Rb2MgO2 (Ibam) was studied in ML-r²SCAN, where its ε_0 − ε_∞ equals 7.3.

SrInCu2 (R-3m) was studied in ML-r²SCAN, where its transverse acoustic velocity equals 2.03 km s⁻¹.

Within ML-r2SCAN+rVV10 shifted to the HSE06 gap, La3TiS6 (Cmc21) is found to have an ideal PCE at 0.5 μm absorber thickness (direct transitions only) of 23.0 %.

Ce2CuO4 (P4/ncc) was studied in ML-HSE, where its largest atom-resolved magnetic moment equals 0.78 Bohr magnetons.

PbSn7O16 (P2) was studied in ML-r2SCAN+rVV10, where its Pugh ratio (K/G) equals 2.32.

Ba3TiF10 (I-42m) was studied in ML-r²SCAN, where its vibrational free energy F_vib at T = 50 K equals 44.2 meV atom⁻¹.

Sr3Ag3Al8 (Immm) was studied in ML-r²SCAN, where its lowest plasmon energy ħω_pl equals 12.2 eV.

Ta2Si3S (Cmcm) was studied in ML-r²SCAN, where its Young's modulus equals 296 GPa.

Within ML-r²SCAN, Zr4VB6 (Cmmm) is found to have an optical absorption per unit volume of a small spherical particle in water between 400 and 700 nm of 13.5 μm²/μm³.

Within ML-r2SCAN+U, MnCuIrO6 (P42nm) (at 300 K) is found to have a heat-capacity-weighted anharmonic linewidth (% of frequency) of 1.06.

Within ML-r²SCAN, Ti3SnTe6 (R-3) is found to have a bulk modulus of 29 GPa.

Sc3Pd (I4/mmm) was studied in ML-r²SCAN, where its hyperbolic bandwidth equals 0.000 eV.